Properties predicted by machine learning for possibly hypothetical materials (not calculations).

We ran ML-HSE on Ca$_{8}$PtAg$_{2}$ (C2/m, monoclinic) and found that its estimated electronic band gap is 0.00 eV. When AgLiV2O6 (C2/c) is calculated with ML-HSE, the estimated electronic band gap is 3.35 eV. When NaAcBiS$_{4}$ (P4$_{1}$22, tetragonal) is calculated with ML-HSE, the estimated electronic band gap is 0.00 eV. When vanthoffite-type Na$_{6}$Fe(SO$_{4}$)$_{4}$ is calculated with ML-HSE, the estimated electronic band gap is 4.32 eV. We ran ML-GW (G0W0@HSE06) on Cd$_{3}$Cu$_{7}$Sn$_{3}$Te$_{9}$Se$_{3}$S (R3, rhombohedral) and found that its estimated electronic band gap is 0.42 eV. When K$_{4}$Na$_{14}$Ba$_{9}$O$_{18}$ (P4mm, tetragonal) is calculated with ML-HSE, the estimated electronic band gap is 3.24 eV. We ran ML-HSE on Mg2Ga2PN5 (Pc) and found that its estimated electronic band gap is 4.12 eV. When KGe$_{3}$As$_{3}$ (Pbam, orthorhombic) is calculated with ML-DD-r²SCANH with spin-orbit coupling, the estimated electronic band gap is 1.52 eV.